{"formula": "AgAlO2", "sg": "I-42d", "case": "(114) surface, from the bulk band edges", "xc": "ML-HSE06", "ionization energy [eV]": 7.16}
{"formula": "(01-18)-oriented rhombohedral Mg3MnBr8 surface", "sg": "R-3m, no. 166", "case": "from the bulk band edges", "xc": "ML-r²SCAN+U+rVV10", "ionization energy [eV]": 7.15}
{"formula": "LaMgAgSbP3", "sg": "Pmn21", "case": "(010) surface, from the bulk band edges", "xc": "ML-r²SCAN", "ionization energy [eV]": 4.50}
{"formula": "(100)-oriented tetragonal Sr3Fe2O6 surface", "sg": "I4/mmm, no. 139", "case": "from the bulk band edges", "xc": "ML-r²SCAN+U", "ionization energy [eV]": 4.20}
{"formula": "(101)-oriented tetragonal TlSnI3 surface", "sg": "P4/mbm, no. 127", "case": "from the bulk band edges", "xc": "ML-HSE06", "ionization energy [eV]": 5.41}
{"formula": "MgGePt3F18", "sg": "P21/c", "case": "(100) surface, from the bulk band edges", "xc": "ML-HSE06", "ionization energy [eV]": 10.82}
{"formula": "Cs3InP2", "sg": "P21/c", "case": "(10-1) surface, from the bulk band edges", "xc": "ML-r²SCAN+rVV10", "ionization energy [eV]": 2.10}
{"formula": "SrPoO3", "sg": "Pnma", "case": "(100) surface, from the bulk band edges", "xc": "ML-r²SCAN", "ionization energy [eV]": 5.38}
{"formula": "(-111)-oriented triclinic Sc2Bi2O7 surface", "sg": "P-1, no. 2", "case": "from the bulk band edges", "xc": "ML-HSE06", "ionization energy [eV]": 6.71}
{"formula": "Tl3SiTe3", "sg": "Cm", "case": "(001) surface, from the bulk band edges", "xc": "ML-r²SCAN+rVV10", "ionization energy [eV]": 4.30}
{"formula": "(001)-oriented orthorhombic BiPO4 surface", "sg": "Pbcn, no. 60", "case": "from the bulk band edges", "xc": "ML-r²SCAN", "ionization energy [eV]": 7.84}
{"formula": "Ba2ScO3F", "sg": "P4/nmm", "case": "(100) surface, from the bulk band edges", "xc": "ML-r²SCAN", "ionization energy [eV]": 4.04}
{"formula": "(001)-oriented orthorhombic CdZnAsBr surface", "sg": "Pmma, no. 51", "case": "from the bulk band edges", "xc": "ML-HSE06", "ionization energy [eV]": 5.92}
{"formula": "(11-20)-oriented hexagonal Ag3AsO4 surface", "sg": "P6_3, no. 173", "case": "from the bulk band edges", "xc": "ML-HSE06", "ionization energy [eV]": 6.51}
{"formula": "(1-11)-oriented triclinic MoS3 surface", "sg": "P1, no. 1", "case": "from the bulk band edges", "xc": "ML-r²SCAN+rVV10", "ionization energy [eV]": 5.42}
{"formula": "(201)-oriented cubic MnS2 surface", "sg": "Pa-3, no. 205", "case": "from the bulk band edges", "xc": "ML-r²SCAN", "ionization energy [eV]": 5.39}
{"formula": "BaAu3GaS4", "sg": "P21", "case": "(201) surface, from the bulk band edges", "xc": "ML-r²SCAN+rVV10", "ionization energy [eV]": 5.55}
{"formula": "(111)-oriented monoclinic MnAgF5 surface", "sg": "C2/c, no. 15", "case": "from the bulk band edges", "xc": "ML-HSE06", "ionization energy [eV]": 8.59}
{"formula": "(100)-oriented monoclinic PdS2 surface", "sg": "C2/c, no. 15", "case": "from the bulk band edges", "xc": "ML-r²SCAN", "ionization energy [eV]": 5.69}
{"formula": "(110)-oriented orthorhombic GaCrInO6 surface", "sg": "P2_12_12_1, no. 19", "case": "from the bulk band edges", "xc": "ML-r²SCAN", "ionization energy [eV]": 7.88}
{"formula": "Sr4GeO6", "sg": "R-3c", "case": "(11-20) surface, from the bulk band edges", "xc": "ML-r²SCAN", "ionization energy [eV]": 3.81}
{"formula": "(001)-oriented monoclinic Hg4MnSb2S6 surface", "sg": "P2_1/c, no. 14", "case": "from the bulk band edges", "xc": "ML-r²SCAN", "ionization energy [eV]": 5.35}
{"formula": "(22-1)-oriented monoclinic CsRbIn2S4 surface", "sg": "C2/c, no. 15", "case": "from the bulk band edges", "xc": "ML-HSE06", "ionization energy [eV]": 5.80}
{"formula": "LiAsN2", "sg": "I-42d", "case": "(001) surface, from the bulk band edges", "xc": "ML-r²SCAN", "ionization energy [eV]": 6.57}